## InNbO₄ [P2₁/c], indium vacancy (VIn), at the chemical potential limit most favorable to the defect
ML-r²SCAN with HSE06 band edges results
remark: further charges may be stable
defect formation energy at mid-gap: 2.82 eV

## Na₄AcHf₂W₃N₁₁ [Pmn2₁]
ML-DFT (r2SCAN) results
hole effective mass: 1.67 mₑ

## Ge₆La₂HfSn₂Te₁₃ [P-1]
ML-hybrid DFT (HSE06) results
predicted band gap: 1.01 eV

## PtBiS [P213]
ML-DFT (r2SCAN) results
plasma energy: 2.91 eV

## (NH₄)₂Zn₃(SO₄)₃(OH)₂·2H₂O [Cmc2₁]
ML-r²SCAN+rVV10 results
conduction-band effective mass: 0.54 mₑ

## Ca2ZnZrS5 [P4/mnc], neutral Ca vacancy, Ca-rich
ML-DFT (r2SCAN) results
energy of formation: 6.24 eV

## P4/mbm Hf3Ge2(111) on Ima2 Ca2Ga2O5(010)
ML-r²SCAN+rVV10 with HSE06 band edges results
remark: this method failed a lab check
n-type SBH: 0.43 eV

## LaHfTh₄Fe₂N₁₀ [F-43m]
ML-DFT (r2SCAN) results
ΔE_f: -1.35 eV per atom

## LaTa₂Ga₂Sb₂Au₂ [Pm]
ML-DFT (r2SCAN) results
modulus of rigidity (G): 44.1 GPa

## Cs₄Ce₃PuCl₂₄ [Cc]
ML-r²SCAN+rVV10 results
hole effective mass: 16.2 mₑ

## La₀.₅₁Te₀.₃₂Se₀.₀₉Sb₀.₀₈ glass
ML-r²SCAN+rVV10 results
remark: a learned potential made the glass
elastic modulus (E): 44.9 GPa

## amorphous Bi81Al10B9 oxynitride with 40% N
ML-r²SCAN with HSE06's shift results
remark: a learned potential made the glass; this method failed a lab check
predicted Tauc bandgap E_g: 2.31 eV

## Au, Pd at infinite dilution
ML-DFT (r2SCAN) results
solution energy relative to the elemental solute: -0.25 eV

## Y₄Bi₂S₉ [C2/m]
ML-r²SCAN+rVV10 results
predicted band gap: 1.94 eV

## TiVGeN [P-3m1], (10-11) face
ML-DFT (r2SCAN) results
surface energy: 1.70 J/m^2

## Zn0.0625Cd0.9375S/GaAs0.0625Sb0.9375 on GaP(001)
ML-HSE06 + spin-orbit coupling results
remark: this method failed a lab check
valence band step from GaAs₀.₀₆₂₅Sb₀.₉₃₇₅ to Zn₀.₀₆₂₅Cd₀.₉₃₇₅S: -2.33 eV

## Cd₃Nb gate on ZrO₂
ML-DFT (r2SCAN) results
remark: a learned potential made the glass; this method failed a lab check
effective work function (EWF): 3.87 eV

## ZrSi₉N₉ [P-1], (-121) face
an ML model of the study of adsorption in HSE06+D4 (starting from r²SCAN's structures) results
HSE06+D4 adsorption energy of hydrogen: -1.10 eV

## Si₀.₄₉Al₀.₄₅Ti₀.₀₆O₁.₇₈ glass
an ML model of a learned potential results
mass density: 2.47 g cm⁻³

## Fe₂OsAl [P4/nmm], (102) face
ML-DFT (r2SCAN) results
WF: 4.70 eV

## bismuth oxynitride glass (N/(N+O) = 0.44)
ML-r²SCAN+rVV10 results
remark: a learned potential made the glass
mass density: 7.95 g cm⁻³

## Ge₀.₉₁Zn₀.₀₉O₁.₉₁ glass
ML-r²SCAN+rVV10 results
remark: a learned potential made the glass
mass density: 3.77 g cm⁻³

## Al₂FeCu [P4/nmm]
ML-DFT (r2SCAN) results
ρ(300 K): 16.2 μΩ cm

## aluminum hafnium oxynitride glass (Hf/(Al+Hf) = 0.33, N/(N+O) = 0.15)
ML-DFT (r2SCAN) results
remark: a learned potential made the glass
static dielectric constant: 12.8